Estimates from a network trained on simulations for materials that may not exist:

Task: estimate the ML-r2SCAN+rVV10 result for Se14H20F6O8S2Pb (space group P-1).
Answer: ΔH_f -0.83 eV atom⁻¹

Task: estimate the ML-r2SCAN+rVV10 result for the (010) face of radium thorium sulfide RaTh2S5 (space group P21/c, monoclinic).
Answer: ionization potential 5.59 eV